Compound, Theory, Remark, Estimated Tauc optical gap [eV]
"a-Ge–Si–Te–Se (14 at.% Ge, 9 at.% Si, 32 at.% Te and 45 at.% Se)", ML-r2SCAN with HSE06's shift, a learned potential made the glass; this method failed a lab check, 1.08
"a-In–Ge–Te (5 at.% In, 20 at.% Ge and 75 at.% Te)", ML-r2SCAN with HSE06's shift, a learned potential made the glass; this method failed a lab check, 0.60
a-BYMgTiOx (B:Y:Mg:Ti = 44:36:12:8), ML-r2SCAN with HSE06's shift, a learned potential made the glass; this method failed a lab check, 4.52
a-SiTiBCaOx (Si:Ti:B:Ca = 54:18:15:13), ML-r2SCAN with HSE06's shift, a learned potential made the glass; this method failed a lab check, 4.70
"a-Si-La-O-N (cation ratio Si:La = 81:19, N/(N+O) = 0.1)", ML-r2SCAN with HSE06's shift, a learned potential made the glass; this method failed a lab check, 5.86
amorphous Ti92P8 oxide, ML-r2SCAN with HSE06's shift, a learned potential made the glass; this method failed a lab check, 4.03
a-Hf–Si (28 at.% Hf and 72 at.% Si), ML-r2SCAN with HSE06's shift, a learned potential made the glass; this method failed a lab check, 2.32
amorphous Ni57Hf43 oxynitride with 5% N, ML-r2SCAN with HSE06's shift, a learned potential made the glass; this method failed a lab check, 4.14
a-AlSrTiOx (Al:Sr:Ti = 45:30:25), ML-r2SCAN with HSE06's shift, a learned potential made the glass; this method failed a lab check, 4.81
"a-Al-Y-Hf-Si-O-N (cation ratio Al:Y:Hf:Si = 41:27:17:15, N/(N+O) = 0.21)", ML-r2SCAN with HSE06's shift, a learned potential made the glass; this method failed a lab check, 4.53
amorphous Si53Na21B16Ti10 oxide, ML-r2SCAN with HSE06's shift, a learned potential made the glass; this method failed a lab check, 4.71
"a-Mg-Na-O-N (cation ratio Mg:Na = 63:37, N/(N+O) = 0.29)", ML-r2SCAN with HSE06's shift, a learned potential made the glass; this method failed a lab check, 2.49
amorphous Al78Sr17Hf5 oxynitride with 50% N, ML-r2SCAN with HSE06's shift, a learned potential made the glass; this method failed a lab check, 3.96
"a-Al–Ge–Se–S (22 at.% Al, 21 at.% Ge, 43 at.% Se and 14 at.% S)", ML-r2SCAN with HSE06's shift, a learned potential made the glass; this method failed a lab check, 1.74
amorphous Sb45S55, ML-r2SCAN with HSE06's shift, a learned potential made the glass; this method failed a lab check, 1.46
"a-Hf-La-Al-O-N (cation ratio Hf:La:Al = 53:31:16, N/(N+O) = 0.4)", ML-r2SCAN with HSE06's shift, a learned potential made the glass; this method failed a lab check, 3.49
"a-Si-W-O-N (cation ratio Si:W = 95:5, N/(N+O) = 0.25)", ML-r2SCAN with HSE06's shift, a learned potential made the glass; this method failed a lab check, 4.52
a-PWAlOx (P:W:Al = 52:26:22), ML-r2SCAN with HSE06's shift, a learned potential made the glass; this method failed a lab check, 4.40
"a-Al-Si-Ta-O-N (cation ratio Al:Si:Ta = 49:34:17, N/(N+O) = 0.5)", ML-r2SCAN with HSE06's shift, a learned potential made the glass; this method failed a lab check, 3.91
amorphous Al46Hf44Ge10 oxide, ML-r2SCAN with HSE06's shift, a learned potential made the glass; this method failed a lab check, 5.54
amorphous Al17As34Se49, ML-r2SCAN with HSE06's shift, a learned potential made the glass; this method failed a lab check, 1.59
amorphous Se63Y37 oxynitride with 39% N, ML-r2SCAN with HSE06's shift, a learned potential made the glass; this method failed a lab check, 3.48
"a-In–Sb–Se (5 at.% In, 9 at.% Sb and 86 at.% Se)", ML-r2SCAN with HSE06's shift, a learned potential made the glass; this method failed a lab check, 1.26
amorphous zirconium titanium oxide (Zr0.82Ti0.18O2), ML-r2SCAN with HSE06's shift, a learned potential made the glass; this method failed a lab check, 4.44
"a-Ge–Te–Se–S (13 at.% Ge, 60 at.% Te, 18 at.% Se and 9 at.% S)", ML-r2SCAN with HSE06's shift, a learned potential made the glass; this method failed a lab check, 0.75
"a-Si-B-O-N (cation ratio Si:B = 71:29, N/(N+O) = 0.42)", ML-r2SCAN with HSE06's shift, a learned potential made the glass; this method failed a lab check, 5.23
"amorphous boron phosphorus lanthanum oxide (P/(B+P+La) = 0.08, La/(B+P+La) = 0.05)", ML-r2SCAN with HSE06's shift, a learned potential made the glass; this method failed a lab check, 7.21
a-NbTiZnOx (Nb:Ti:Zn = 74:23:3), ML-r2SCAN with HSE06's shift, a learned potential made the glass; this method failed a lab check, 4.12
amorphous zirconium tellurium silicon oxide (Zr0.54Te0.27Si0.19O2), ML-r2SCAN with HSE06's shift, a learned potential made the glass; this method failed a lab check, 4.28
"a-Hf-Al-Zr-O-N (cation ratio Hf:Al:Zr = 51:30:19, N/(N+O) = 0.39)", ML-r2SCAN with HSE06's shift, a learned potential made the glass; this method failed a lab check, 3.54
"a-Al-La-Hf-O-N (cation ratio Al:La:Hf = 45:33:22, N/(N+O) = 0.09)", ML-r2SCAN with HSE06's shift, a learned potential made the glass; this method failed a lab check, 4.68
"a-In–Zr–As–Se (50 at.% In, 10 at.% Zr, 21 at.% As and 19 at.% Se)", ML-r2SCAN with HSE06's shift, a learned potential made the glass; this method failed a lab check, 0.79